Surrogate-model predictions

Crystal & Functional & Remark & Interfacial work of separation [J/m^2] \\
\hline
tetragonal Ta2Ni(110)/tetragonal Zr2Si(101) & ML-r2SCAN+rVV10 & - & 4.47 \\
orthorhombic Ni2Si(100)/monoclinic PbTi3O7(100) & ML-r2SCAN+rVV10 & this method failed a lab check: work of separation & 1.09 \\
P21/m ZrTe3(001) on Fm-3m Rh2P(100) & ML-r2SCAN+rVV10 & - & 2.29 \\
cubic TbHg(110)/CrB-type NiB(010) & ML-r2SCAN+rVV10 & - & 2.82 \\
Fm-3m TiC(100) on P-3m1 Ag2F(01-11) & ML-r2SCAN+rVV10 & - & 1.87 \\
Cmce CoGe2(110) on P63/mmc Mg(10-11) & ML-r2SCAN+rVV10 & - & 2.22 \\
C2/c Cu6Sn5(110) on P63/mmc MoS2(0001) & ML-r2SCAN+rVV10 & this method failed a lab check: work of separation & 0.6 \\
rhombohedral Ti8C5(01-15)/orthorhombic SnS(100) & ML-r2SCAN+rVV10 & this method failed a lab check: work of separation & 2.03 \\
layered LiNbO2(0001)/orthorhombic BaMgF4(010) & ML-r2SCAN+rVV10 & - & 0.71 \\
L12 ScRh3(110)/face-centered cubic Ac(110) & ML-r2SCAN+rVV10 & - & 3.86 \\
trigonal Ni2In3(01-11)/tetragonal Ta4N5(001) & ML-r2SCAN+rVV10 & - & 1.98 \\
tetragonal Mo3B2(100)/WC-type ZrTe(11-20) & ML-r2SCAN+rVV10 & - & 3.13 \\
tetragonal Ba3In2O6(001)/B3 AlSb(100) & ML-r2SCAN+rVV10 & - & 1.6 \\
P-62m SrP(10-10) on I4/mmm CaO2(001) & ML-r2SCAN+rVV10 & - & 1.94 \\
cubic RuSi(100)/tetragonal LaOF(001) & ML-r2SCAN+rVV10 & - & 0.97 \\
orthorhombic inverse perovskite Sr3SiO(100)/trirutile-type MgTa2O6(101) & ML-r2SCAN+rVV10 & - & 0.95 \\
hexagonal NbN(10-10)/monoclinic Pt3Si(11-1) & ML-r2SCAN+rVV10 & - & 2.02 \\
cubic Na2S(111)/cubic K2O(111) & ML-r2SCAN+rVV10 & - & 0.71 \\
cubic Nb3Pt(100)/B1 NdSb(100) & ML-r2SCAN+rVV10 & - & 2.29 \\
cubic InP(100)/rhombohedral KDyS2(10-14) & ML-r2SCAN+rVV10 & - & 0.77 \\
body-centered cubic Nb(100)/orthorhombic SrSi6N8(100) & ML-r2SCAN+rVV10 & this method failed a lab check: work of separation & 3.05 \\
rhombohedral Y2C(10-14)/rhombohedral ScBO3(10-14) & ML-r2SCAN+rVV10 & this method failed a lab check: work of separation & 1.41 \\
Fm-3m NdSe(100) on P63/mmc V2AlC(10-10) & ML-r2SCAN+rVV10 & - & 1.4 \\
Fm-3m TbAs(100) on Cmcm CrB(111) & ML-r2SCAN+rVV10 & - & 2 \\
I41md NbAs(001) on Pnma NiSi(111) & ML-r2SCAN+rVV10 & - & 4.39 \\
R32 Ni3Se2(01-12) on R-3m B6As(01-12) & ML-r2SCAN+rVV10 & this method failed a lab check: work of separation & 1.69 \\
P63/mmc WB2(0001) on Fm-3m Ir2P(100) & ML-r2SCAN+rVV10 & - & 6.81 \\
C49 HfGe2(010)/tetragonal ZnGeAs2(100) & ML-r2SCAN+rVV10 & this method failed a lab check: work of separation & 1.63 \\
Pm-3m CoAl(110) on P4/mmm CoPt(101) & ML-r2SCAN+rVV10 & - & 4.49 \\
P42/mnm GeO2(110) on R-3m CuCrO2(1-102) & ML-r2SCAN+rVV10 & - & 2.17 \\
tetragonal MoO2(001)/WC-type ZrTe(10-10) & ML-r2SCAN+rVV10 & - & 0.77 \\
cubic HfB12(111)/cubic CoAl(111) & ML-r2SCAN+rVV10 & - & 5.24 \\